Properties predicted by machine learning for known or invented materials (not calculations):

Ni(001) bonded to Li3PO4(110) was studied in ML-r2SCAN+rVV10 (remark: this method failed a lab check), where its reversible work per unit area to separate the interface into two free surfaces equals 0.70 J/m².

Within ML-r2SCAN+rVV10, TiN(001) bonded to CoSi(001) (remark: this method failed a lab check) is found to have a reversible work per unit area to separate the interface into two free surfaces of 2.02 J/m².

Cu(001) bonded to RuB2(210) was studied in ML-r2SCAN+rVV10 (remark: this method failed a lab check), where its reversible work per unit area to separate the interface into two free surfaces equals 3.23 J/m².

Within ML-r2SCAN+rVV10, Al(111) bonded to LaScO3(100) (remark: this method failed a lab check) is found to have a reversible work per unit area to separate the interface into two free surfaces of 1.28 J/m².

Cd(0001) bonded to WSi2(101) was studied in ML-r2SCAN+rVV10 (remark: this method failed a lab check), where its reversible work per unit area to separate the interface into two free surfaces equals 1.52 J/m².

Within ML-r2SCAN+rVV10, Sc(0001) bonded to S-terminated Ti2SC(0001) (remark: this method failed a lab check) is found to have a reversible work per unit area to separate the interface into two free surfaces of 3.73 J/m².

Within ML-r2SCAN+rVV10, In(101) bonded to SrF2(110) (remark: this method failed a lab check) is found to have a reversible work per unit area to separate the interface into two free surfaces of 0.38 J/m².

Within ML-r2SCAN+rVV10, Ag(001) bonded to ZrSi2(111) (remark: this method failed a lab check) is found to have a reversible work per unit area to separate the interface into two free surfaces of 1.86 J/m².

Within ML-r2SCAN+rVV10, Re(0001) bonded to corundum-structured In2O3(11−20) (remark: this method failed a lab check) is found to have a reversible work per unit area to separate the interface into two free surfaces of 2.44 J/m².

Within ML-r2SCAN+rVV10, Sb(0001) bonded to rutile-structured TiO2(101) (remark: this method failed a lab check) is found to have a reversible work per unit area to separate the interface into two free surfaces of 0.30 J/m².

Ru(0001) bonded to rutile-structured TiO2(101) was studied in ML-r2SCAN+rVV10 (remark: this method failed a lab check), where its reversible work per unit area to separate the interface into two free surfaces equals 1.78 J/m².

K(110) bonded to Mo2C(111) was studied in ML-r2SCAN+rVV10 (remark: this method failed a lab check), where its reversible work per unit area to separate the interface into two free surfaces equals 1.15 J/m².

Sb(0001) bonded to TaB(111) was studied in ML-r2SCAN+rVV10 (remark: this method failed a lab check), where its reversible work per unit area to separate the interface into two free surfaces equals 1.38 J/m².

Ag(111) bonded to PtSi(111) was studied in ML-r2SCAN+rVV10 (remark: this method failed a lab check), where its reversible work per unit area to separate the interface into two free surfaces equals 2.16 J/m².

Within ML-r2SCAN+rVV10, CoAl(110) bonded to MoO2(010) (remark: this method failed a lab check) is found to have a reversible work per unit area to separate the interface into two free surfaces of 2.00 J/m².

Na(110) bonded to Ta2O5(100) was studied in ML-r2SCAN+rVV10 (remark: this method failed a lab check), where its reversible work per unit area to separate the interface into two free surfaces equals 0.94 J/m².